Surrogate-model predictions

According to ML-HSE06, the first-neighbour pair formed by the Si-on-Zr substitution and the Ga_Zr substitutional defect in HfZrO4 (space group Pc) (an ordered alloy) has a neutral-state association energy of 0.79 eV.